ML-r2SCAN gives amorphous Y47Si40Mg13 oxide (remark: a learned potential made the glass) a predicted bandgap energy with band tails included of 4.52 eV.